Machine-learning estimates, not calculations

At the surrogate r²SCAN+rVV10 level, tetragonal CuAlSe2(110)/orthorhombic Sr2Nb2O7(010) shows an interface separation energy of 0.97 J/m^2.

According to surrogate r²SCAN+rVV10, V-terminated V3Si(111) with an Ag(001) overlayer (remark: this method has passed no lab check, and failed one on pairs that react) has a work of interfacial separation per unit area of 2.66 J/m^2.

According to surrogate r²SCAN+rVV10, tetragonal La2O2Te(103)/orthorhombic Na2PtO2(001) has an interface separation energy of 1.01 J/m^2.

At the surrogate r²SCAN+rVV10 level, P212121 BaGeO3(001) on I-42d AgInSe2(110) shows an interface separation energy of 0.45 J/m^2.